Source of all values: a machine-learned model estimating the named method's output, not calculations or measurements. Some random noise has been added.

Result for the Al-on-Ga substitution as a nearest neighbour of Zr at an interstitial site in wurtzite GaN, ML-HSE06 level, pair binding strength (energy by which the neutral pair lies below its separate neutral constituents): 1.23 eV.
The ML-HSE06 prediction for the pair dissociation energy (energy needed to split the neutral pair into isolated neutral defects) of the first-neighbour pair formed by the Sc_Hf substitutional defect and an extra B atom between lattice sites in monoclinic HfO2 is 5.7 eV.
In ML-HSE06, the neutral complex binding energy associated with the first-neighbour pair formed by an interstitial Pt atom and a single Bi atom replacing As in GaAs is 0.46 eV.
Method: ML-HSE06; property: binding energy (energy released when two neutral defects form a neutral pair); structure: a single Te vacancy and Nb at an interstitial site on neighbouring sites in ZnTe (F-43m); value: 2.2 eV.
With exchange and correlation described by ML-HSE06, the binding energy (energy released when two neutral defects form a neutral pair) for Al2O3 (C2/m) containing the Hf interstitial and one Co atom in place of a host Al atom as nearest neighbours is about 5.6 eV.
For the association energy (energy released on pairing, with all species neutral) for an empty Si lattice site immediately neighbouring Se occupying one O site in α-quartz SiO2, the ML-HSE06 value is about 5.21 eV.
The ML-HSE06 number for the binding energy (cost of moving the two defects far apart, all species neutral) of an interstitial Mn atom and the Sc-on-Ge substitution in adjacent positions in the rutile GeO2 lattice is 3.6 eV.
For the nearest-neighbour configuration of the Fe-on-Hf substitution and the Ag_i defect in monoclinic HfO2 (remark: all defects neutral), we find the ML-HSE06 pairwise binding energy to be 5.1 eV.
Based on ML-HSE06, the neutral-pair binding energy for Pt at an interstitial site directly beside an extra Pt atom between lattice sites in rutile TiO2 is estimated at about -0.3 eV.
ML-HSE06 neutral-pair binding energy for a single In vacancy as a nearest neighbour of Li at a site normally held by In in In2O3: about 0.8 eV.
For a pair of adjacent defects in β-Si3N4 comprising the Si vacancy and Se at a site normally held by N, the ML-HSE06 neutral binding energy (referenced to the two isolated neutral defects, positive if pairing is favoured) is 8.5 eV.
Turning to the C_O substitutional defect immediately neighbouring the F interstitial in Y2O3 (remark: all defects neutral), the ML-HSE06 binding energy amounts to about 1.18 eV.
Turning to interstitial Sc and Au substituting for Sn on neighbouring sites in rutile SnO2 (remark: all defects neutral), the ML-HSE06 pair binding energy amounts to 3.5 eV.
Next is S substituting for C paired with an interstitial Zr atom at nearest-neighbour distance in 3C-SiC (remark: all defects neutral), where ML-HSE06 puts the pairwise binding energy at about 0.2 eV.
For reference, the ML-HSE06 defect-pair binding energy (all species neutral, positive for attraction) for a pair of adjacent defects in Sc2O3 comprising one Br atom in place of a host O atom and the Ru_Sc substitutional defect is 1.44 eV.
Within the ML-HSE06 approximation, the neutral complex binding energy for the nearest-neighbour configuration of the N interstitial and an extra W atom between lattice sites in fluorite CaF2 takes the value about 8.56 eV.
Within the ML-HSE06 approximation, the pair binding energy for the nearest-neighbour pair of Ca on the Hf sublattice and the Cr-on-Hf substitution in monoclinic HfO2 (remark: all defects neutral) takes the value 1.4 eV.
